This document contains no calculations or measurements, only machine-learned estimates of what each named method would give. Some random noise has been added.

Result for one Zn atom in an interstitial position at the Cu/Si(111) interface (remark: an idealized interface), surrogate r2SCAN level, segregation energy (best interface site versus semiconductor bulk, negative values favour pile-up): -1.16 eV.
The segregation energy per atom (most stable interface position minus a position inside the semiconductor) obtained with surrogate r2SCAN for substitutional Te on the Si site where Zr5Si3 (Mn5Si3 type) meets Si(111) (remark: an idealized interface) is -2.12 eV.
With surrogate HSE06, the pairwise binding energy for Li occupying one Al site and Re occupying one Al site in adjacent positions in the α-Al2O3 lattice (remark: all defects neutral) is 2.8 eV.
The surrogate HSE06 functional places the binding energy for substitutional Al and Be substituting for Ge in adjacent positions in the germanium lattice (remark: all defects neutral) at -0.34 eV.
The relaxed interfacial work of separation that surrogate r2SCAN+rVV10 assigns to Pd(001) bonded to ZrO2(101) (tetragonal zirconia structure) with 8.8e14 atoms/cm² of Cl in between (remark: this method failed a lab check: a work of adhesion's change between two substrates) is 0.4 J/m2.
We report the surrogate HSE06 association energy (energy released on pairing, with all species neutral) for an interstitial Ag atom and Br substituting for O side by side in La2O3 (P-3m1) as 0.6 eV.
Next is the nearest-neighbour pair of the H_As substitutional defect and Sc at an interstitial site in AlAs, where surrogate HSE06 puts the pair binding energy (neutral charge states, negative if unbound) at about 1.9 eV.
According to surrogate r2SCAN, the minimum segregation energy (interface minus semiconductor interior, at the most favourable site) for a single Pd interstitial at the Si(111) face beneath a layer of Mg2La (remark: an idealized interface) equals -2.5 eV.
For Rh(111) deposited over F at an areal density of 11.6 nm^-2 on PdCoO2(01-12) (delafossite structure) (remark: this method has passed no lab check, and failed one on pairs that react), we find the surrogate r2SCAN+rVV10 relaxed interfacial work of separation to be 1.9 J/m2.
For the defect in germanium made by adding interstitial Au to the Ga3V complex (remark: all defects neutral), the incremental interstitial binding energy expected from surrogate HSE06 is 4.6 eV.
